ML-r²SCAN+rVV10 gives CaGa2As2(10-14)/Nb3Te4(11-20) (remark: this method failed a lab check) a work of separation of 0.76 J/m². ML-r²SCAN+rVV10 gives Pd5B2(201)/CaCrO4(100) (remark: this method failed a lab check) a work of separation of 1.00 J/m².